Surrogate-model predictions

When the Cr_i-Sc_Ca complex in cubic CaF2 is calculated with estimated HSE06 (remark: shallow levels aren't counted), the (0/+) level's depth below the conduction band minimum is 1.62 eV.